# Predictions of a model fitted to DFT for known or invented materials

When In0.5625Al0.1875Ga0.25As0.9375P0.0625/Al0.75Ga0.25As0.25Sb0.75, coherently strained to (001)-oriented In0.625Al0.375As is calculated with ML-HSE06 with spin–orbit coupling (remark: this method failed a lab check), the electron barrier from the first layer into the second is 0.87 eV. We ran ML-HSE06 with spin–orbit coupling on GaAs0.4375Sb0.5625/Ge, coherently strained to (001)-oriented GaSb (remark: this method failed a lab check) and found that its electron barrier from the first layer into the second is -0.34 eV.